About these data: all values are estimated by a machine-learned model of the named method and are neither calculated nor measured. Some random noise has been added.

If estimated r²SCAN is used for the a-Y2O3/Si (001) heterointerface hosting a single Bi atom replacing Si (remark: an idealized interface; a learned potential made the glass), the resulting segregation energy (minimum dopant energy over interface sites minus its energy within the semiconductor) is about -0.2 eV.
The interfacial dopant segregation energy that estimated r²SCAN assigns to a substitutional Be atom at the interface of SiGe (001) with an overlayer of NbNi3 (remark: an idealized interface) is about -0.6 eV.
The impurity-modified work of separation for the Cu3Au (111)/C49-type TiSi2 (111) junction incorporating 0.17 ML of H (remark: this method has passed no lab check, and failed one on pairs that react), according to estimated r2SCAN+rVV10, is about 2.2 J/m2.
The estimated r²SCAN value of the impurity-modified work of separation for the interface between Au (111) and SrO-terminated SrTiO3 (001) containing S at 0.33 monolayer coverage (remark: not checked against measurements) is 0.4 J/m2.
As for the interface between In (101) and VB (111) containing Al at a coverage of 1.11 ML (remark: not checked against measurements), the work of separation after relaxation with estimated r²SCAN comes out at 1.24 J/m2.
The table lists the estimated HSE06 binding energy Eb (isolated defects minus complex) for neutral defects for a Ti_i-W_Al pair in rhombohedral perovskite lanthanum aluminate as 1.29 eV.
